- MnZn2Ga2Se5 (space group Fmm2, orthorhombic): ML-HSE06 with spin-orbit coupling where it matters, over all directions average electron effective mass 0.190 m₀
- LiRh(IO3)4 (space group P-1, triclinic): ML-r2SCAN+rVV10 average electron effective mass 2.21 m₀
- Li2Si2O5 (space group Ccc2, orthorhombic): ML-r2SCAN+rVV10 average electron effective mass 0.55 m₀
- ordered RuTe1.625S0.375 (space group R3, rhombohedral): ML-r2SCAN+rVV10 average electron effective mass 0.49 m₀
- C7H11NO8Sr (space group P-1): ML-r2SCAN+rVV10 average electron effective mass 8.7 m₀
- NaCl3 (space group C2/c, monoclinic): ML-r²SCAN average electron effective mass 1.86 m₀
- KGdCu2O4 (space group P4/mmm, tetragonal): ML-r²SCAN average electron effective mass 0.85 m₀
- C12H22N10O8 (space group P-1, triclinic): ML-r2SCAN+rVV10 average electron effective mass 6.1 m₀
- Ba2Ca4Mg3Sb6 (space group C2, monoclinic): ML-r2SCAN+rVV10 average electron effective mass 0.48 m₀
- Rb2Mg2PaZnTe7Au2 (space group P1, triclinic): ML-r2SCAN+rVV10 average electron effective mass 7.9 m₀
- K2Li3AlO4 (space group Ibam): ML-r²SCAN average electron effective mass 0.50 m₀
- Rb2NaLuBr6 (space group Fm-3m): ML-r2SCAN+rVV10 average electron effective mass 0.67 m₀
- CaBeCdSn2P6 (space group Cc, monoclinic): ML-r2SCAN+rVV10 average electron effective mass 0.53 m₀
- CeUMoO6 (space group P-31c): ML-r2SCAN+U average electron effective mass 8.1 m₀
- TlPuO3Cl (space group P2_1/m, monoclinic): ML-r²SCAN average electron effective mass 15.5 m₀
- K2Ni(SO4)2 (space group P-1, triclinic): ML-r²SCAN average electron effective mass 32 m₀
- LaAg3S3 (space group R-3, rhombohedral), carriers: electrons: ML-HSE06 with spin-orbit coupling where it matters, over all directions average electron effective mass 0.29 m₀
- Sr3Ca3Si2Se10 (space group Pmna): ML-r2SCAN+rVV10 average electron effective mass 0.81 m₀
- ErYSeO6 (space group P212121): ML-r²SCAN average electron effective mass 0.82 m₀
- RbBi (space group R-3, rhombohedral): ML-r2SCAN+rVV10 average electron effective mass 0.38 m₀
- La2MgOsO6 (space group R-3, rhombohedral): ML-r2SCAN+U average electron effective mass 3.6 m₀
- TlTa(AsO4)2 (space group C2/m, monoclinic): ML-r²SCAN average electron effective mass 1.12 m₀
- Ra2InO3H (space group P4/nmm, tetragonal): ML-r²SCAN average electron effective mass 0.36 m₀
- C15H18N2O (space group P1): ML-r2SCAN+rVV10 average electron effective mass 5.7 m₀
- Cs2BaBr4 (space group I-42d, tetragonal): ML-HSE06 with spin-orbit coupling where it matters average electron effective mass 0.43 m₀
- GaAlTe3 (space group P2_1/c, monoclinic): ML-r2SCAN+rVV10 average electron effective mass 0.58 m₀
- Ge6As8S3 (space group P31m, trigonal), carriers: electrons: ML-HSE06 with spin-orbit coupling where it matters, over all directions average electron effective mass 0.33 m₀
- SeH3OSCl (space group P2_1/c, monoclinic): ML-r2SCAN+rVV10 average electron effective mass 1.11 m₀
- CaCd2F6 (space group P4_2/mnm, tetragonal): ML-r²SCAN average electron effective mass 0.53 m₀
- LaBi15O24 (space group Pm, monoclinic): ML-HSE06 with spin-orbit coupling where it matters, over all directions average electron effective mass 0.48 m₀
- K3RbCr2O8 (space group P-3m1, trigonal): ML-r²SCAN average electron effective mass 6.9 m₀
- K2GaSbS4 (space group P-4, tetragonal): ML-r²SCAN average electron effective mass 1.04 m₀